Machine-learning estimates, not calculations

ML-estimated r²SCAN run on Sc2O3 (Ia-3), Pt migration by the interstitial mechanism, bixbyite, charge +2 finished: migration barrier = 1.83 eV
ML-estimated HSE run on MgO (Fm-3m), Ni on Mg's site next to Ti on Mg's site (remark: shallow levels aren't counted) finished: transition level above valence band (0/-1) = 5.32 eV
estimated r²SCAN run on anatase titanium(IV) oxide, V(O)-mediated Cl(O) diffusion, q = +1 finished: migration barrier = 2.74 eV
ML-estimated HSE run on β-gallia, iron–silicon complex (Fe(Ga)–Si(Ga)) finished: binding energy (positive if they attract) (Fe_Ga(+1) + Si_Ga(+1) → Fe_Ga–Si_Ga(+2)) = -0.23 eV
ML-HSE run on 4H-carborundum, tin–oxygen complex (Sn(C)–O(i)) finished: binding energy (positive if they attract) (Fermi level at mid-gap) = 0.35 eV
ML-HSE run on alpha-aluminium oxide, strontium–titanium complex (Sr(Al)–Ti(Al)) finished: binding energy (positive if they attract) (Sr_Al(-1) + Ti_Al(-1) → Sr_Al–Ti_Al(-2)) = -0.31 eV
ML-estimated HSE run on c-indium sesquioxide, tellurium–oxygen complex (Te(O)–O(i)) finished: binding energy (positive if they attract) (Fermi level at mid-gap) = 1.71 eV
ML-HSE run on monoclinic zirconium oxide (P21/c), barium–strontium complex (Ba(Zr)–Sr(Zr)) finished: binding energy (positive if they attract) (between neutral defects) = 1.54 eV
surrogate HSE run on indium gallium zinc oxide (P2/m), calcium–iron complex (Ca(Ga)–Fe(i)), ordered alloy structure finished: binding energy (positive if they attract) (between neutral defects) = 2.96 eV
ML-HSE run on wurtzite aluminium nitride, carbon–nitrogen complex (C(Al)–N(i)) finished: binding energy (positive if they attract) (between neutral defects) = 4.89 eV
estimated HSE run on wurtzite gallium mononitride, complex of substitutional titanium on the gallium site and interstitial vanadium finished: binding energy (positive if they attract) (between neutral defects) = 1 eV
surrogate HSE run on fluorite cerium(IV) oxide, cadmium–nitrogen complex (Cd(Ce)–N(O)) (remark: shallow levels aren't counted) finished: transition level above valence band (+1/-2) = 2.14 eV
ML-predicted HSE run on argutite (germanium oxide), bromine–silicon complex (Br(O)–Si(Ge)) (remark: shallow levels aren't counted) finished: transition level below conduction band (+2/+1) = 3.59 eV
ML-HSE run on alpha-quartz SiO2 (P3221), P on Si's site next to Y on Si's site finished: binding energy (positive if they attract) (P_Si(+1) + Y_Si(-1) → P_Si–Y_Si(0)) = 1.63 eV
estimated r²SCAN run on ZnTe (F-43m), Mn migration by the interstitial mechanism, zinc-blende, charge +1 finished: migration barrier = 0.47 eV
ML-r²SCAN run on zincblende indium monophosphide, V(P)-mediated C(P) diffusion, q = -2 finished: migration barrier = 2.16 eV
estimated HSE run on monoclinic HfO2 (P21/c), Sn on Hf's site next to interstitial Mn finished: binding energy (positive if they attract) (Fermi level at the conduction band's bottom) = -0.06 eV
surrogate HSE run on hafnon (hafnium(IV) silicate), sodium–tantalum complex (Na(Hf)–Ta(Si)) finished: binding energy (positive if they attract) (Na_Hf(-3) + Ta_Si(0) → Na_Hf–Ta_Si(-3)) = 0.37 eV
estimated HSE run on elemental silicon-I, platinum–nitrogen complex (Pt(Si)–N(i)) (remark: shallow levels aren't counted) finished: transition level above valence band (0/-1) = 0.69 eV
estimated HSE run on zinc-blende GaAs (F-43m), Mg on Ga's site next to interstitial Co finished: binding energy (positive if they attract) (Mg_Ga(-1) + Co_i(+1) → Mg_Ga–Co_i(0)) = 0.47 eV
ML-predicted HSE run on ordered Hf0.5Zr0.5O2 (Pc), boron–hafnium complex (B(Zr)–Hf(O)), ordered alloy structure (remark: shallow levels aren't counted) finished: transition level above valence band (-3/-5) = 5.58 eV